Rough figures, taken from calculations and perturbed at random

At the approximate r2SCAN level, C_i, q = +4 in ZrO2 (monoclinic) shows a migration barrier (along [0 0 1]) of 0.86 eV.
According to approximate r2SCAN, the 0 state of mobile interstitial S in Al2O3 (C2/m) (θ-phase) has a migration energy (along [0 1 0]) of 0.16 eV.
At the approximate r2SCAN level, calcium hopping via vacancies in Ga2O3 (C2/m) (β-phase, on Ga's site, paired with a vacancy of Ga, charge -4) (remark: The guest and the vacancy have formal charges of one sign, so they may repel, and be kept together only by the definition; In r2SCAN a form with the empty site further from the guest, or the host further rearranged, lies up to 0.5 eV below the lowest compact form; The r2SCAN search in 90 sites also met a path whose top is at only about 1.8 eV) shows a diffusion barrier (along [0 1 0]) of 2.03 eV.